Estimates for ideal, clean interfaces

orthorhombic PtSi(011) with a tetragonal MnAl(001) overlayer
functional: ML-predicted r2SCAN+rVV10
work of separation: 3.03 J/m2

cubic FeRh(110) with a tetragonal Ba2Nb5O9(001) overlayer
functional: ML-predicted r2SCAN+rVV10
work of separation: 2.03 J/m2

tetragonal Mo2N(100) with a cubic FeCo(110) overlayer
functional: ML-predicted r2SCAN+rVV10
work of separation: 3.87 J/m2

PbFCl-type LaSF(001) with an orthorhombic PdSe2(001) overlayer
functional: ML-predicted r2SCAN+rVV10
work of separation: 0.56 J/m2

Fd-3m Si(100) on I-4 ZnGa2S4(100)
functional: ML-predicted r2SCAN+rVV10
work of separation: 1.56 J/m2

wurtzite-stannite Cu2HgSiSe4(010) with a body-centered cubic W(111) overlayer
functional: ML-predicted r2SCAN+rVV10
remark: this method failed a lab check: work of separation
work of separation: 2.64 J/m2

rhombohedral CrCl3(0001) with a cubic YMg(111) overlayer
functional: ML-predicted r2SCAN+rVV10
remark: this method failed a lab check: work of separation
work of separation: 0.82 J/m2

bixbyite Lu2O3(110) with a ζ-Fe2N-type V2C(110) overlayer
functional: ML-predicted r2SCAN+rVV10
remark: this method failed a lab check: work of separation
work of separation: 2.88 J/m2

Cmcm InI(010) on R-3c Ga2O3(10-11)
functional: ML-predicted r2SCAN+rVV10
work of separation: 0.72 J/m2

tetragonal HgCdTe2(100) [zincblende (110)] with a cubic YIr2(111) overlayer
functional: ML-predicted r2SCAN+rVV10
remark: this method failed a lab check: work of separation
work of separation: 2.2 J/m2

6H SiC(0001)B with a hexagonal Ta4AlC3(0001) overlayer
functional: ML-predicted r2SCAN+rVV10
remark: this method failed a lab check: work of separation
work of separation: 5.4 J/m2

P-31m Ta2N(0001) on Pm-3m Sc3InN(110)
functional: ML-predicted r2SCAN+rVV10
work of separation: 3.24 J/m2

rhombohedral BaTiO3(11-20) with an orthorhombic FeSe2(101) overlayer
functional: ML-predicted r2SCAN+rVV10
work of separation: 0.84 J/m2

monoclinic HfSe3(001) with a face-centered cubic Pd(100) overlayer
functional: ML-predicted r2SCAN+rVV10
remark: this method failed a lab check: work of separation
work of separation: 1.67 J/m2

hexagonal Hf5Ge3(10-11) with a pyrite CuS2(110) overlayer
functional: ML-predicted r2SCAN+rVV10
work of separation: 3.92 J/m2

tetragonal Ti3Ge(110) with a hexagonal Ta5N6(10-10) overlayer
functional: ML-predicted r2SCAN+rVV10
work of separation: 4.11 J/m2

tetragonal Fe2B(101) with a 3C-Ag(110) overlayer
functional: ML-predicted r2SCAN+rVV10
work of separation: 2.34 J/m2

orthorhombic Ag3PS4(010) with a tetragonal RbN3(100) overlayer
functional: ML-predicted r2SCAN+rVV10
work of separation: 0.4 J/m2

orthorhombic Fe3Al2Si4(001) with a hexagonal ScTe(10-10) overlayer
functional: ML-predicted r2SCAN+rVV10
work of separation: 1.34 J/m2

R-3c LaAlO3(11-20) on R-3m CuInO2(01-12)
functional: ML-predicted r2SCAN+rVV10
work of separation: 1.24 J/m2

tetragonal TiAl3(101) with an orthorhombic ZrPtGe(100) overlayer
functional: ML-predicted r2SCAN+rVV10
work of separation: 3.6 J/m2

rock salt-structured NaF(001) with an Os(0001) overlayer
functional: ML-predicted r2SCAN+rVV10
remark: this method failed a lab check: a work of adhesion's change between two substrates
work of separation: 0.48 J/m2

orthorhombic BiVO4(010) with a TiSi2(010) [Cmcm] overlayer
functional: ML-predicted r2SCAN+rVV10
remark: this method failed a lab check: work of separation
work of separation: 2.13 J/m2

berlinite-structured GaPO4(01−12) with an In(101) overlayer
functional: ML-predicted r2SCAN+rVV10
remark: this method failed a lab check: a work of adhesion's change between two substrates
work of separation: 0.31 J/m2

monoclinic Bi2In4S9(100) with a cubic Si(110) overlayer
functional: ML-predicted r2SCAN+rVV10
work of separation: 0.99 J/m2

stannite-type Cu2CdGeTe4(001) with a cubic Cu3Au(110) overlayer
functional: ML-predicted r2SCAN+rVV10
remark: this method failed a lab check: work of separation
work of separation: 1.37 J/m2

trigonal SnS2(0001) with a cubic Nb3Pt(111) overlayer
functional: ML-predicted r2SCAN+rVV10
remark: this method failed a lab check: work of separation
work of separation: 3.93 J/m2

tetragonal BiOF(001) with a HfO2(010) [Pbca] overlayer
functional: ML-predicted r2SCAN+rVV10
work of separation: 1.99 J/m2

body-centered cubic Li(110) with an orthorhombic YGe3(010) overlayer
functional: ML-predicted r2SCAN+rVV10
work of separation: 2.28 J/m2

CrB-type NiB(010) with a hexagonal YB2(10-10) overlayer
functional: ML-predicted r2SCAN+rVV10
work of separation: 3.9 J/m2

cubic Nb3Ge(100) with a body-centered cubic Ta(100) overlayer
functional: ML-predicted r2SCAN+rVV10
work of separation: 4.52 J/m2

F-43m GaAs(100) on P4/nmm BiOBr(001)
functional: ML-predicted r2SCAN+rVV10
work of separation: 0.4 J/m2